# Surrogate-model predictions for known or invented materials

Calculations on MgZnSSe (R3m) with ML-r²SCAN and r²SCAN+rVV10 yield a static dielectric constant ε0 of 7.7. Calculations on KZrPS₅ (C2/m, monoclinic) with ML-r²SCAN and r²SCAN+rVV10 yield a static dielectric constant ε0 of 9.4. Calculations on CsHf₂N₃ (I4/mmm, tetragonal) with ML-r²SCAN and HSE06 yield a static dielectric constant ε0 of 20.7. Calculations on CaSn(SeO4)3 (R3c) with ML-r2SCAN yield a static dielectric constant ε0 of 6.34. Calculations on Ba₂Al₂Se₅ (P3̄m1, trigonal) with ML-r²SCAN and r²SCAN+rVV10 yield a static dielectric constant ε0 of 11.0. Calculations on MgHfTeO₆ (P4₂nm, tetragonal) with ML-r2SCAN yield a static dielectric constant ε0 of 13.1. With ML-r²SCAN+U and HSE06, we obtain for NaNiSi₂O₆ (P6₃/m, hexagonal) a static dielectric constant ε0 of 7.5. With ML-r2SCAN, we obtain for Cu₂HfSe₃ (C2/m, monoclinic) a static dielectric constant ε0 of 15.4.